ML estimates for real and hypothetical materials (not simulated directly):

We ran ML-HSE06 + SOC on Ga0.4375In0.5625As/In0.125Al0.1875Ga0.6875As, coherently strained to (001)-oriented InP (remark: this method failed a lab check) and found that its valence band offset of In0.5625Ga0.4375As with respect to In0.125Al0.1875Ga0.6875As is 0.0 eV.
When interstitial Sb in Al2SbP (space group P-4m2) is calculated with ML-r²SCAN+rVV10 with HSE06 band edges (remark: further charges may be stable), the trap level Et − Ev (+1/0) is 0.7 eV.
When N14H14F4O (space group P-1) is calculated with ML-r²SCAN+rVV10, the electron effective mass is 9 m0.
When Cs2Ba3H2S2N4 (space group P4/mbm) is calculated with ML-DFT-HSE06, the predicted electronic band gap is 2.5 eV.
When Ba3SrMg4F16 (space group Cm) is calculated with ML-DFT-r2SCAN, the effective mass (holes) is 11 m0.
When Fm-3m NaF(100) on I222 Ag2BaSnS4(001) is calculated with ML-r²SCAN+rVV10 with HSE06 band edges, the valence band offset of NaF with respect to Ag2BaSnS4 is -3.7 eV.
We ran ML-DFT-r2SCAN on Y4MgCoAl2 (space group R-3m) and found that its heat of formation is -0.3 eV atom⁻¹.
We ran ML-r²SCAN+rVV10 on a neutral Se monovacancy (VSe) in AgBiSe2 (space group R-3m) (μ_Se at the Se-rich limit) and found that its formation enthalpy is 1.8 eV.
When CsRbTiO3 (space group C2/c) is calculated with ML-DFT-r2SCAN, the electron effective mass is 2.0 m0.
When NiAl(110) on a KMgF3(100) substrate is calculated with ML-r²SCAN+rVV10 (remark: this method failed a lab check), the interfacial work of separation is 0.5 J/m2.
We ran ML-DFT-r2SCAN on the (0 1 1) surface plane of GaPO4 (space group Cmcm) (from the bulk band edges) and found that its ionization potential is 8.9 eV.
We ran ML-r²SCAN+rVV10 with HSE06 band edges on the WC(10-10)/Mg2PN3(100) contact (remark: this method failed a lab check) and found that its Schottky barrier to the conduction band is 4.2 eV.
We ran ML-r²SCAN+rVV10 on ScBr2F (space group C2/m) and found that its isotopically pure average lattice thermal conductivity at room temperature (r2SCAN, BTE) is 2.9 W m⁻¹ K⁻¹.
We ran ML-HSE06 + SOC on In0.5625Ga0.4375As/MgS on InAs(110) (remark: this method failed a lab check) and found that its valence band offset of In0.5625Ga0.4375As with respect to MgS is 2.1 eV.
When InSb0.0625As0.9375/AlSb, coherently strained to (001)-oriented InP is calculated with ML-HSE06 + SOC (remark: this method failed a lab check), the conduction band offset of AlSb with respect to InAs0.9375Sb0.0625 is 1.0 eV.
We ran ML-DFT-r2SCAN on a-Ta27.1Ti1.7O71.2 (remark: a learned potential made the glass) and found that its low-frequency dielectric constant is 20.